Approximate values from a learned model for materials that may not exist (not first-principles results)

formula; theory; remark; n-type Schottky barrier [eV]
Ta3Au on Si(111), with segregated C; ML-r2SCAN with HSE06 band edges; this method failed a lab check; 0.45
TaPd3 on top of H-terminated diamond (001); ML-r2SCAN with HSE06 band edges; this method failed a lab check; 4.81
Zr5Ge3 on AlGaN2(000-1); ML-r2SCAN with HSE06 band edges; this method failed a lab check; 1.91
Pt2Si on top of Ge (111); ML-r2SCAN with HSE06 band edges; this method failed a lab check; 0.70
LaCu2 on top of β-Ga2O3 (-201); ML-r2SCAN with HSE06 band edges; this method failed a lab check; -0.23
ErS on top of Si (001); ML-r2SCAN with HSE06 band edges; "this method failed a lab check; 4f levels left out"; 0.50
Hf2Ga3 on Ga2AsSb(001); ML-r2SCAN with HSE06 band edges; this method failed a lab check; 0.10
WC on top of F-terminated diamond (001); ML-r2SCAN with HSE06 band edges; this method failed a lab check; 1.50
Ta2B on top of ZnO (0001); ML-r2SCAN with HSE06 band edges; this method failed a lab check; -0.67
Ta3B4 on top of GaN (0001); ML-r2SCAN with HSE06 band edges; this method failed a lab check; 1.34
LaRh3 on top of GaN (10-10); ML-r2SCAN with HSE06 band edges; this method failed a lab check; 1.34
Ni3Ge on top of 6H-SiC (000-1); ML-r2SCAN with HSE06 band edges; this method failed a lab check; 0.94
TiCr2 on top of BAs (110); ML-r2SCAN with HSE06 band edges; this method failed a lab check; 1.19
Cu2As on top of Ge (001); ML-r2SCAN with HSE06 band edges; this method failed a lab check; 0.52
Nb3Sn on top of ZnO (0001); ML-r2SCAN with HSE06 band edges; this method failed a lab check; -0.58
HfW2 on top of AlN (10-10); ML-r2SCAN with HSE06 band edges; this method failed a lab check; 2.66
TiCr2 on top of ZnO (10-10); ML-r2SCAN with HSE06 band edges; this method failed a lab check; -0.13
ZrVSi on top of diamond (110); ML-r2SCAN with HSE06 band edges; this method failed a lab check; 4.30
Fe3Ga on AlSb(001); ML-r2SCAN with HSE06 band edges; this method failed a lab check; 0.97
Ti2Ga on top of Ge (110); ML-r2SCAN with HSE06 band edges; this method failed a lab check; 0.48
ZrGe on 4H-SiC(000-1); ML-r2SCAN with HSE06 band edges; this method failed a lab check; 1.23
ErAs on top of Si (001), with interfacial Er; ML-r2SCAN with HSE06 band edges; "this method failed a lab check; 4f levels left out"; 0.29
Cu on top of AlGaN2 (0001); ML-r2SCAN with HSE06 band edges; this method failed a lab check; 1.97
RhTe on top of AlN (000-1); ML-r2SCAN with HSE06 band edges; this method failed a lab check; 3.54
TiN on top of c-BN (110); ML-r2SCAN with HSE06 band edges; this method failed a lab check; 2.92
NbPd3 on top of SiGe (001); ML-r2SCAN with HSE06 band edges; this method failed a lab check; 0.69
Rh2Sb on top of N-terminated diamond (111); ML-r2SCAN with HSE06 band edges; this method failed a lab check; 0.92
PtSn2 on top of Ge (001); ML-r2SCAN with HSE06 band edges; this method failed a lab check; 0.68
PtGe on top of 3C-SiC (001); ML-r2SCAN with HSE06 band edges; this method failed a lab check; 0.68
TiNi2Ga on top of c-BN (110); ML-r2SCAN with HSE06 band edges; this method failed a lab check; 2.98
RhSi on β-Ga2O3(-201); ML-r2SCAN with HSE06 band edges; this method failed a lab check; 0.10
ScNi2Ga on top of Ga2AsP (110); ML-r2SCAN with HSE06 band edges; this method failed a lab check; 0.84